| Crystal | Symmetry | System | Functional | Remark | Result |
|---|---|---|---|---|---|
| Zr2Ni/diamond(110) interface | - | - | ML-r2SCAN with HSE06 band edges | this method failed a lab check | Schottky barrier Φ_n 4.36 eV |
| LaAu5Ga2Sn | P4/mmm | - | ML-DFT-r2SCAN | - | plasma frequency 5.28 eV |
| Pnma CaSnO3(100) with a P-4m2 Ga2AsP(112) [zincblende (110)] overlayer | - | - | ML-r2SCAN+rVV10 | this method failed a lab check | separation work 1.46 J m-2 |
| Ca2SnSe4 | Pbam | (100) surface | ML-r2SCAN+rVV10 | - | E_vac − E_VBM 5.64 eV |
| Sr2AcIClF5 | C2 | - | ML-r2SCAN+rVV10 | - | incompressibility 53 GPa |
| K5AuAs2(10-10) | P6_3/mmc | from the bulk band edges | ML-r2SCAN+rVV10 | - | E_vac − E_VBM 1.90 eV |
| Ag3GaSiO5 | P-1 | - | ML-r2SCAN and HSE06 | - | ε_inf 4.03 |
| Zr2Pd2Sn | P4/mbm | - | ML-DFT-r2SCAN | - | elastic shear modulus 52 GPa |
| Mg5Te4Se | P3m1 | neutral V_Mg center, Mg-rich | ML-r2SCAN+rVV10 | - | ΔE_f 4.24 eV |
| P-3m1 MgCl2(0001) deposited on Fm-3m SrS(100) | - | - | ML-r2SCAN+rVV10 with HSE06 band edges | - | valence band lineup (film measured from the substrate) -4.04 eV |
| Ba3(NdO3)As(0001) | P6_3/mmc | from the bulk band edges | ML-DFT-r2SCAN | 4f levels left out | E_vac − E_VBM 3.71 eV |
| a-Ge10Ga4Te86 | - | - | ML-r2SCAN+D3 | a learned potential made the glass | predicted gap without tail states 0.90 eV |
| niobium monotelluride (NbTe) | P-3m1 | Nb/Te site exchange, charge: 0 | ML-r2SCAN+rVV10 | - | E_f (close antisite pair) 4.49 eV |
| strontium nitride hydride (Sr2NH) | R-3m | - | ML-DFT-r2SCAN | - | elastic shear modulus 30.5 GPa |
| Tl(0001) contact to 1L MoS2 | - | - | ML-r2SCAN+rVV10 with HSE06 band edges | this method failed a lab check | Schottky barrier Φ_n 0.22 eV |
| a-La0.8Hf0.2O1.6/In2AsP interface | - | - | ML-r2SCAN with hybrid band edges | a learned potential made the glass; this method failed a lab check | electron injection barrier 2.99 eV |